Calculated results with some random noise added

- monoclinic ZrO2 (P21/c), Cl_O substitutional defect adjacent to Ta on the Zr sublattice: approximate HSE06 binding energy (positive if they attract) (between neutral defects) 0.51 eV
- Hf0.5Zr0.5O2 in hafnia's polar orthorhombic form, with Hf and Zr in alternate (001) planes, Y substituting for Hf immediately neighbouring the F-on-O substitution: approximate HSE06 transition level for 0/-2 relative to the VBM 5.62 eV
- quartz-type GeO2, Hf on Ge's site next to a vacancy of Ge: approximate HSE06 thermodynamic 0/-1 level above the valence band 2.69 eV
- crystalline InGaZnO4, with Ga and Zn ordered in rows, Si on Ga's site next to interstitial O: approximate HSE06 binding energy (attraction positive) for Si_Ga(+1) + O_i(-2) → Si_Ga–O_i(-1) 1.89 eV
- bulk hexagonal BN, vacant B site with the N vacancy as its nearest neighbour: approximate HSE06 (remark: the host may rearrange around v_B–v_N(+1)) thermodynamic +1/0 level above the valence band 0.18 eV
- α-quartz SiO2 (P3221), nearest-neighbor pair of an extra, interstitial Na atom and substitutional B on the Si sublattice: approximate HSE06 binding energy in the neutral charge state 6.63 eV
- monoclinic HfO2 (P21/c), S_O-N_i complex: approximate HSE06 (remark: S_O–N_i(+6) may not be converged; S_O–N_i(+5) can rearrange into a lower defect; S_O–N_i(+5) may not be converged; S_O–N_i can rearrange into a lower defect; a level of S_O–N_i may be missing) energy of the +6/+5 transition above the valence band top 1.04 eV
- 4H-SiC, C on the Si site next to a S_C substitution: approximate HSE06 (remark: C_Si–S_C can rearrange into a lower defect) energy lowering upon pairing, C_Si(0) + S_C(+1) → C_Si–S_C(+1) 1.98 eV
- sapphire (Al2O3), nearest-neighbour configuration of a single C atom replacing O and a vacant O site: approximate HSE06 (remark: the host may rearrange around C_O–v_O(-2)) energy released by the reaction C_O(-2) + v_O(0) → C_O–v_O(-2) 1.03 eV
- Nb, interstitial C atoms, bcc: approximate r2SCAN rate-limiting migration barrier (in all three dimensions) 1.58 eV
- rutile SnO2, one Al atom in place of a host Sn atom with the Ga-on-Sn substitution as its nearest neighbour: approximate HSE06 (remark: the host may rearrange around Al_Sn–Ga_Sn(+1); a lower state of Al_Sn–Ga_Sn(+1) may be missing) transition level above valence band (+1/-1) 1.34 eV
- beta-Si3N4 (P63/m), Ge replacing a Si atom next to Ti on the Si site: approximate HSE06 location of ε(0/-1) above the valence band edge 3.6 eV
- Sc2O3 (Ia-3), vacancy-mediated N diffusion, bixbyite, on O's site, paired with a vacancy of O, charge -1: approximate r2SCAN migration enthalpy (in all three dimensions) 2.68 eV
- zinc-blende SiGe (F-43m), P on Si's site next to a vacancy of Si, an ordered alloy: approximate HSE06 (remark: P_Si–v_Si(-1) can rearrange into a lower defect; P_Si–v_Si can rearrange into a lower defect) energy of the 0/-1 transition above the valence band top -0.03 eV
- 2H-MoS2 (P63/mmc), nearest-neighbor pair of F replacing a S atom and F on the S site: approximate HSE06 0/-1 thermodynamic level below the CBM 0.72 eV
- In0.5Ga0.5As, with In and Ga in alternate (001) planes (the real alloy is mostly random), vacancy left by a missing Ga atom and the Te-on-As substitution side by side: approximate HSE06 (remark: v_Ga can rearrange into a lower defect) binding energy (positive if they attract) (Fermi level at the conduction band's bottom) 1.23 eV
- wurtzite GaN, vacancy on the nitrogen site beside a gallium vacancy: approximate HSE06 (remark: a lower state of v_Ga–v_N(+2) may be missing) binding energy (positive if they attract) (v_Ga(+1) + v_N(+1) → v_Ga–v_N(+2)) 2.28 eV
- Si-I, Au_Si-In_Si pair: approximate HSE06 -1/-2 thermodynamic level below the CBM 0.26 eV
- B1 MgO, Al_Mg-V_O complex: approximate HSE06 binding energy for Al_Mg(+1) + v_O(+1) → Al_Mg–v_O(+2) -0.71 eV
- ZrSiO4 (I41/amd), nearest-neighbor pair of interstitial H and P in place of one Si atom: approximate HSE06 energy gain upon P_Si(+1) + H_i(-1) → P_Si–H_i(0) 0.9 eV
- wurtzite AlN, Ga on Al's site next to Ga on Al's site: approximate HSE06 E_B (neutral) -0.19 eV
- zinc-blende GaAs (F-43m), Cu on Ga's site next to a vacancy of As: approximate HSE06 (remark: v_As can rearrange into a lower defect) binding energy with pair and constituents neutral 2.15 eV
- beta-Ga2O3 (C2/m), calcium on the gallium site next to a zinc atom occupying a gallium site: approximate HSE06 (remark: the host may rearrange around Ca_Ga–Zn_Ga(+1)) ε(+1/0) above the valence band maximum 0.62 eV
- diamond-cubic Ge, P_Ge-V_Ge complex: approximate HSE06 binding energy in the neutral charge state 0.99 eV